Estimates for ideal, clean interfaces

Q: What does surrogate r2SCAN+rVV10 give for Fm-3m Au(100) on Fm-3m Cs2PbCl6(100) (remark: this method failed a lab check: work of separation)?
A: The ideal work of separation (W_sep) is 0.26 J/m2.

Task: estimate the surrogate r2SCAN+rVV10 result for the tetragonal SrO₂ (001)/orthorhombic AgCuS (010) interface.
Answer: ideal work of separation (W_sep) 0.27 J/m2

Task: estimate the surrogate r2SCAN+rVV10 result for the rhombohedral Ni₃C (101̄4)/monoclinic HfO₂ (111̄) interface (remark: this method failed a lab check: work of separation).
Answer: ideal work of separation (W_sep) 1.76 J/m2

Q: What does surrogate r2SCAN+rVV10 give for Al (111) on a MoO₂ (100) (tugarinovite structure) substrate (remark: this method has passed no lab check, and failed one on pairs that react)?
A: The separation work is 2.01 J/m2.

Task: estimate the surrogate r2SCAN+rVV10 result for P63/mmc Ru(10-10) on I4/mmm Ba2ZnN2(101) (remark: this method failed a lab check: work of separation).
Answer: ideal work of separation (W_sep) 1.59 J/m2

Task: estimate the surrogate r2SCAN+rVV10 result for Ca (111) on a TaN (101̄1) (ε-TaN structure) substrate (remark: this method has passed no lab check, and failed one on pairs that react).
Answer: separation work 2.28 J/m2

Task: estimate the surrogate r2SCAN+rVV10 result for Pm-3m FeRh(100) on Im-3m Ta(111).
Answer: ideal work of separation (W_sep) 4.76 J/m2

Task: estimate the surrogate r2SCAN+rVV10 result for the orthorhombic CuSe₂ (001)/tetragonal TiAl (001) interface.
Answer: ideal work of separation (W_sep) 4.52 J/m2

Q: What does surrogate r2SCAN+rVV10 give for the hexagonal Mo₂GaC (0001)/rhombohedral B₆As (0001) interface (remark: this method failed a lab check: work of separation)?
A: The ideal work of separation (W_sep) is 4.69 J/m2.

Q: What does surrogate r2SCAN+rVV10 give for the cubic Ni (111)/hexagonal LaGa₂ (0001) interface?
A: The ideal work of separation (W_sep) is 3.73 J/m2.

Task: estimate the surrogate r2SCAN+rVV10 result for the hexagonal AlB₂ (101̄2)/TiO₂ (100) [P4₂/mnm] interface (remark: this method failed a lab check: work of separation).
Answer: ideal work of separation (W_sep) 1.27 J/m2

Q: What does surrogate r2SCAN+rVV10 give for the hexagonal Ho (0001)/cubic Rh (110) interface?
A: The ideal work of separation (W_sep) is 5.12 J/m2.

Task: estimate the surrogate r2SCAN+rVV10 result for the cubic ThRh₃ (100)/cubic RuAl (110) interface.
Answer: ideal work of separation (W_sep) 4.58 J/m2

Q: What does surrogate r2SCAN+rVV10 give for I4/mcm Nb5Si3(100) on I4/mcm W5Si3(100)?
A: The ideal work of separation (W_sep) is 3.7 J/m2.

Q: What does surrogate r2SCAN+rVV10 give for the cubic NbN (100)/cubic ZnSe (100) interface (remark: this method failed a lab check: work of separation)?
A: The ideal work of separation (W_sep) is 0.86 J/m2.

Q: What does surrogate r2SCAN+rVV10 give for the tetragonal Hf₂Si (101)/tetragonal VNi₃ (112) interface?
A: The ideal work of separation (W_sep) is 4.37 J/m2.